Estimated by a model fitted to DFT

## film of Fd-3m Ge (110) on Fm-3m Mg<sub>2</sub>Si (111)
surrogate r2SCAN+rVV10 results
work per unit area to separate the interface into two free surfaces: 1.1 J m⁻²

## film of Fm-3m Ag (111) on Fm-3m Rb<sub>2</sub>TeCl<sub>6</sub> (110)
surrogate r2SCAN+rVV10 results
remark: this method failed a lab check: work of separation
work per unit area to separate the interface into two free surfaces: 0.3 J m⁻²

## Ru (0001) on top of B-terminated W<sub>2</sub>B (001)
surrogate r2SCAN+rVV10 results
remark: this method has passed no lab check, and failed one on pairs that react
reversible work per unit area to separate the interface into two free surfaces: 5 J m⁻²

## I4/mmm In(110) on Pm-3m YZn(100)
surrogate r2SCAN+rVV10 results
work per unit area to separate the interface into two free surfaces: 2.3 J m⁻²